# ML estimates for materials that may not exist (not simulated directly)

| crystal | space group | system | theory | remark | result |
|---|---|---|---|---|---|
| Cu-Ga-Sn compound Cu2Ga2Sn | P4/mbm | - | ML-r²SCAN | - | interband ε2 at 2 eV 24.6 |
| (N2H5)4(V4O12) | P-1 | - | ML-r2SCAN + SOC | - | valence-band spin-splitting constant 0.0000 eV Å |
| rubidium tungsten oxide Rb2WO4 | Fd-3m | - | ML-r²SCAN | - | Fröhlich polaron constant α of conduction electrons 4.5 |
| Mg-Ir-Pt compound Mg4IrPt2 | R-3m | - | ML-r²SCAN | - | interband ε2 at 3 eV 8.4 |
| Si2NbAsO6 | C2/m | - | ML-r2SCAN+U | - | magnetization M 0.000 μ_B/atom |
| Hf-Rh-Au compound Hf2RhAu3 | P4mm | - | ML-r²SCAN | - | atomization energy per atom 5.45 eV/atom |
| barium tin telluride BaSnTe2 | R-3m | - | ML-r2SCAN + SOC | - | valence-band spin splitting Δv 0.00 meV |
| barium yttrium iridium oxide Ba3Y19Ir2O12 | P-3m1 | - | ML-r²SCAN | - | minimum plasma energy ħω_p 1.03 eV |
| Ca2GaO3Br | P4/nmm | - | ML-HSE06, on the structure from r2SCAN, of the electrons alone, at long wavelengths | - | optical anisotropy Δn 0.045 |
| ZrTi4Ru5 | P4/mmm | - | ML-r²SCAN | - | average interband ε₂ between 800 and 2500 nm 20.3 |
| Pr4NS3Cl3 | P63mc | - | ML-r²SCAN | - | ionic dielectric constant 10.3 |
| uranium molybdenum oxide UMoO6 | Amm2 | U on the Mo site, in the growth that favours it most | ML-r2SCAN with HSE06 band edges | further charges may be stable | E_form at the VBM (q = 0) 1.17 eV |
| Ba2Mg3In2 | C2/m | - | ML-r²SCAN | - | interband ε2 at 2 eV 16.5 |
| lanthanum lithium copper telluride LaLiCuTe3 | P21/m | - | ML-r2SCAN+rVV10 | - | formation energy per atom including spin-orbit coupling -1.05 eV/atom |
| Mn5Si4O14 | P-1 | - | ML-r2SCAN+U | - | estimated volumetric deformation potential of the energy gap 0.79 eV |
| Im-3m Li(100) on Ia-3 In2O3(110) | - | - | ML-r2SCAN+rVV10 | - | shortest interatomic distance across the interface 1.84 angstrom |